Neural-network predictions for possibly hypothetical materials (not simulated directly):

With ML-r²SCAN with HSE06 band edges, we obtain for a Nb-on-Si substitution (Nb_Si) in monoclinic MgSiAsP (Cc, #9) (remark: further charges may be stable) a transition level below conduction band (0/-1) of 0.2 eV.